Task: estimate the ML-r²SCAN+rVV10 with HSE06 band edges result for Sn on As's site in As2S3 (P21/c) (in the growth that favours it most) (remark: further charges may be stable).
Answer: formation energy with Fermi level in mid gap 0.94 eV

Q: What does ML-r²SCAN with HSE06 band edges give for a F-for-O substitution (F_O) in orthorhombic barium indium oxide (at the chemical potential limit most favorable to the defect) (remark: further charges may be stable)?
A: The formation energy with Fermi level in mid gap is -0.18 eV.

Task: estimate the ML-r²SCAN+rVV10 with HSE06 band edges result for a Bi-for-Sn substitution (Bi_Sn) in Na3Sn2Se2S3 (P-1) (at the chemical potential limit most favorable to the defect) (remark: further charges may be stable).
Answer: formation energy with Fermi level in mid gap 0.76 eV

Q: What does an ML model of the study of a defect (r²SCAN, against HSE06's band edges) give for a H interstitial defect (H_i) in YAP (yttrium monoaluminate) (remark: further charges may be stable)?
A: The defect's formation energy in mid-gap, under the growth that favours it is 2.42 eV.